(10-2) Cu2Ca7O9 surface (#2), from the bulk band edges
functional: ML-r²SCAN
ionisation energy: 3.6 eV

Al0.4375Ga0.5625Sb/MgS0.5625Te0.4375 heterostructure (substrate: GaSb(110))
functional: ML-HSE06 + SOC
remark: this method failed a lab check
valence band offset ΔE_v (positive if lower in MgS0.5625Te0.4375): 1.7 eV

BeSiSbP (#12)
functional: ML-G0W0 with spin-orbit coupling
predicted VBM–CBM gap: 1.0 eV

ordered TaSe0.5S0.5N (#1)
functional: ML-DD-r2SCANH with spin-orbit coupling
predicted VBM–CBM gap: 1.5 eV